Estimated by a model fitted to DFT

Task: estimate the ML-estimated HSE06 result for C interstitial migration in θ-Al2O3 (C2/m) (q = +2).
Answer: migration barrier 1.18 eV